Rough figures, taken from calculations and perturbed at random.

The predicted Em along [0 1 1] for Cr migration by the vacancy mechanism in TiSi2 (Fddd, C54, on Ti's site, paired with a vacancy of Ti), using approximate DFT (r2SCAN), is about 4.6 eV.
This section concerns diffusion of Mo-site Zn via Mo vacancies in Mo, whose migration barrier for 3D diffusion in approximate DFT (r2SCAN) is 1.76 eV.
Checked the approximate hybrid DFT (HSE06) (-1 0 2) in-plane migration barrier for In diffusing interstitially in HfO2 (P2_1/c, #14, monoclinic, +3 charge state) and got 2.3 eV.
As for Fe diffusing interstitially in Ga2O3 (C2/m, #12, β-phase, +2 charge state, unpaired electrons: 4), the Em along [0 1 0] with approximate hybrid DFT (HSE06) comes out at 0.2 eV.
For reference, the approximate DFT (r2SCAN) (0 0 1) in-plane migration barrier for Mn migration by the interstitial mechanism in BN (P63/mmc, hexagonal, charge +2, unpaired electrons: 5) is 0.3 eV.
Question: For Ca diffusing interstitially in YOF (R-3m, #166, rhombohedral, +2 charge state) (remark: In r2SCAN the search met a form with two or more host atoms on other elements' sites, 2.2 eV under the path's top), what is the migration barrier for 3D diffusion in approximate hybrid DFT (HSE06)? Answer: about 3.31 eV.
In the approximate DFT (r2SCAN) description of Pd diffusing interstitially in Si2N2O (Cmc2_1, #36, orthorhombic, +1 charge state, unpaired electrons: 1), the Em along [0 0 1] is 0.47 eV.
System: B diffusing interstitially in CaF2 (Fm-3m, #225, fluorite-type, -1 charge state, unpaired electrons: 2); functional: approximate DFT (r2SCAN); migration barrier for 3D diffusion: about 1.13 eV.
The migration barrier for 3D diffusion that approximate hybrid DFT (HSE06) assigns to diffusion of Ga-site Y via Ga vacancies in GaAs (-3 charge state) is 2.2 eV.
The value we adopt for the approximate DFT (r2SCAN) migration barrier for 3D diffusion of diffusion of C-site B via C vacancies in SiC (F-43m, #216, 3C, +1 charge state) is 5.33 eV.
System: Ti diffusing interstitially in Sc2O3 (Ia-3, #206, bixbyite, +4 charge state) (remark: r2SCAN's barrier changed by -0.44 eV from the smaller supercell to the larger, so it may not be converged in the cell's size; In r2SCAN a form with the displaced host atom further from the guest, or the host further rearranged, lies up to 0.1 eV below the lowest compact form); functional: approximate DFT (r2SCAN); migration barrier for 3D diffusion: 1.61 eV.
